1. AuAsFeP3 (Cm): ML-r2SCAN meta-GGA bulk modulus 116 GPa
2. Ca2O8Pt3 (#12): ML-r2SCAN shifted to the HSE06 gap absorption threshold for vertical transitions at α = 1 μm⁻¹ 3.30 eV
3. CoPd4Al5 (P4/mmm): ML-r2SCAN meta-GGA Debye temperature 423 K
4. AlI2(10-10) (#164), from the bulk band edges: ML-HSE06 hybrid DFT E_vac − E_CBM 3.36 eV
5. HfCu6P4 (P-6m2): ML-r2SCAN meta-GGA C12 115 GPa
6. F6FeMnNa2 (#225): ML-r2SCAN+U E(VB) − E(VB−1) in the spin channel of the valence-band maximum 0.659 eV
7. Zr8Bi4Sb3Te3As4 (P2): ML-r2SCAN+rVV10 Im ε_inter at ħω = 1.25 eV 18.2
8. Ca5Cs5Ge (#12): ML-r2SCAN+rVV10 Im ε_inter at ħω = 2 eV 5.00